Values estimated by a neural network for possibly hypothetical materials.

ML-r²SCAN run on CsRhS2 (space group R-3m) finished: polaron effective mass mp* (holes) = 2.18 m0
ML-r²SCAN run on As4 Ga4 S1 Zn1 (space group R3m, no. 160) finished: polaron effective mass mp* (holes) = 0.50 m0